About these data: all values are estimated by a machine-learned model of the named method and are neither calculated nor measured. Some random noise has been added.

Here the relaxed separation energy per unit area for the Cu (111)-on-MoO2 (010) (tugarinovite type) interface carrying an amount of chlorine equivalent to 0.92 ML (remark: this method has passed no lab check, and failed one on pairs that react) is given by ML-predicted r2SCAN+rVV10 as 1.3 J m-2.
Result for Cu (111) bonded to LiF (110) (rock salt type) with boron at a dose of 9.0e14 cm^-2 in between (remark: this method failed a lab check: a work of adhesion's change between two substrates), ML-predicted r2SCAN+rVV10 level, relaxed work of adhesion: 0.49 J m-2.
The ML-predicted r2SCAN+rVV10 number for the work of adhesion (energy per area to part the interface into relaxed surfaces, leaving the impurity where the energy is lower) of a layer of Ag (111) on a substrate of PdCoO2 (01-12) (delafossite type) with 9.3 atoms/nm² of sulfur sandwiched between them (remark: this method has passed no lab check, and failed one on pairs that react) is 1.24 J m-2.
Based on ML-predicted r2SCAN+rVV10, the relaxed adhesion energy (work per area to split the interface, minimized over which surface keeps the impurity) for the Ru (0001)/O-terminated PdCoO2 (0001) (delafossite type) boundary decorated with oxygen at an areal density of 4.2 nm^-2 (remark: this method has passed no lab check, and failed one on pairs that react) is estimated at about 1.6 J m-2.
